Estimates, from a fitted model

Columns: ML-estimated fundamental gap [electron volts]; ML-estimated formation enthalpy [eV/atom]; ML-estimated compression modulus [GPa]; ML-estimated highest zone-centre phonon frequency [cm⁻¹]
CsLi0.06W1.94O6 (Fd-3m, cubic) 2.89 -2.27 115 990
SiPdS3 (C2/m, monoclinic) 2.04 -0.66 26.3 610
Cu2InGdS5 1.44 -1.01 71 370
Ag2Cd0.03Zn0.97GeTe4 0.80 -0.21 42.8 220
Bi7Br11O5 2.52 -1.03 32.0 480
ZnAl2TeSe3 3.01 -0.92 45.3 370
AlSb0.6As0.4 1.65 -0.38 64 360
LiBrO3 5.66 -0.74 30.4 820
PdEu3Tb4S10 1.41 -2.21 71 320
Li2.1As0.2O0.8 3.62 -1.71 57 590
Cs4Ge3BiSe7 1.58 -0.86 17.4 290
EuS0.7Te0.3 1.81 -2.30 52 200
Cr2La2MnO7 2.54 -3.01 166 700
GdO2 5.00 -3.28 160 740
Cr3VS6 0.74 -0.98 77 400
TiSiC2 1.64 -0.35 185 820
Yb1.98EuTm0.02O4 3.80 -3.62 133 560
Ru0.9Ir0.1Se2 0.79 -0.55 153 300
Ag2.7Au0.3AsSe3 1.70 -0.13 28.3 260
SnH5CI2.27Br0.73N2 1.75 -0.32 10.2 2900
Ni6Y0.92Sr0.08O8 3.00 -1.68 176 610
TmTaO4 5.08 -3.57 169 820
LaO2 4.47 -3.27 146 690
Ca0.99Sr0.01H2O2 6.59 -2.05 33.2 3800